Surrogate-model predictions

diamond (C), nearest-neighbor pair of Sc on the C site and a Cl atom occupying a C site
functional: ML-HSE06
complex binding energy for total charge -1: 2.34 eV

GaSb, +4 state of Ga-site Zr with an adjacent Ga vacancy, zinc-blende
functional: ML-predicted r2SCAN
migration barrier: 1.89 eV

β-Ga2O3, F_i defect directly beside a single Y atom replacing Ga
functional: ML-estimated HSE06
binding energy (positive if they attract) (Y_Ga(0) + F_i(-1) → Y_Ga–F_i(-1)): 0.76 eV

wurtzite AlN, migration of the vanadium interstitial, +1 charge state
functional: estimated DFT-HSE06
migration barrier: 2.46 eV

ZB GaAs, Fe at an interstitial site immediately neighbouring As on the Ga sublattice
functional: estimated HSE06
remark: shallow levels aren't counted
location of ε(+1/0) above the valence band edge: 0.71 eV

molybdenite (MoS2) (P63/mmc), complex of substitutional O on the S site and the Mn_Mo substitutional defect at nearest-neighbour separation
functional: ML-estimated HSE06
binding energy with pair and constituents neutral: 0.09 eV

HfSiO4 (I41/amd), interstitial nitrogen beside a fluorine atom occupying an oxygen site
functional: surrogate HSE06
energy gain upon F_O(-1) + N_i(-2) → F_O–N_i(-3): 0.16 eV

4H-SiC, one F atom in place of a host C atom paired with the F_Si substitutional defect at nearest-neighbour distance
functional: ML-estimated HSE06
association energy for F_C(+1) + F_Si(-1) → F_C–F_Si(0): 4.37 eV